Estimates for ideal, clean interfaces

formula, method, remark, work of separation [J/m^2]
film of TaS₃(102̄) [P2₁/m] on ZrN(100) [Fm3̄m], surrogate r2SCAN+rVV10, -, 1.3
Pd(001) on W2B(101) (CuAl2 structure), surrogate r2SCAN+rVV10, "this method has passed no lab check, and failed one on pairs that react", 5.1
TiN(001) coating on paratellurite-structured TeO₂(101), surrogate r2SCAN+rVV10, this method failed a lab check: a work of adhesion's change between two substrates, 0.8
film of CdSe(100) [F4̄3m] on MgSe(100) [Fm3̄m], surrogate r2SCAN+rVV10, -, 0.4
film of TbZn(100) [Pm3̄m] on Pt(100) [Fm3̄m], surrogate r2SCAN+rVV10, -, 5.2
film of AgScSe₂(101̄0) [P3̄m1] on Sc₂Se₃(001) [Fddd], surrogate r2SCAN+rVV10, -, 0.4
film of Ta₂Se₃(101̄) [P2₁/m] on Pt₂Ge(101̄0) [P6̄2m], surrogate r2SCAN+rVV10, -, 1
Pm-3m Cu3Au(100) on P63/mmc Ta4AlC3(0001), surrogate r2SCAN+rVV10, -, 4.5
film of HgF₂(110) [Fm3̄m] on SiC₂N₄(110) [Pn3̄m], surrogate r2SCAN+rVV10, -, 0.2
P21 Te2O5(001) on Fm-3m Na2Te(110), surrogate r2SCAN+rVV10, -, 0.8
Fm-3m Pb(100) on Pnma CaZrO3(010), surrogate r2SCAN+rVV10, this method failed a lab check: work of separation, 0.5
Cmcm ScGe2(010) on Fm-3m Pb(110), surrogate r2SCAN+rVV10, -, 1.3
Fm-3m LaSe(100) on R-3m B6P(0001), surrogate r2SCAN+rVV10, this method failed a lab check: work of separation, 2
R-3m RbDyO2(10-14) on C2221 Y3TaO7(100), surrogate r2SCAN+rVV10, -, 1.3
film of NiSb(101̄0) [P6₃/mmc] on Ta₃B₂(100) [P4/mbm], surrogate r2SCAN+rVV10, -, 2.7
film of LaNi₂(111) [Fd3̄m] on Pt₂Si₃(0001) [P6₃/mmc], surrogate r2SCAN+rVV10, -, 2.8
film of Nb(110) [Im3̄m] on Ir₃Si(101) [I4/mcm], surrogate r2SCAN+rVV10, -, 5.7
film of YB₄(001) [P4/mbm] on TbZn(100) [Pm3̄m], surrogate r2SCAN+rVV10, -, 4
Fm-3m YH2(111) on Fm-3m Rb2O(111), surrogate r2SCAN+rVV10, this method failed a lab check: work of separation, 0.3
film of Nb₃Ge(100) [Pm3̄n] on Ca₄As₂O(001) [I4/mmm], surrogate r2SCAN+rVV10, this method failed a lab check: work of separation, 1.6
film of Zr₅Al₃C(0001) [P6₃/mcm] on Co₂Si(101) [Pnma], surrogate r2SCAN+rVV10, -, 4.6
film of LaNi₂(110) [Fd3̄m] on TaSb₂(001) [C2/m], surrogate r2SCAN+rVV10, -, 2.9
film of HfIr₃(100) [Pm3̄m] on Ba₂PdF₆(100) [Cmce], surrogate r2SCAN+rVV10, this method failed a lab check: work of separation, 1.8
NiAl(110) on HfSi(111) (FeB structure), surrogate r2SCAN+rVV10, "this method has passed no lab check, and failed one on pairs that react", 2.9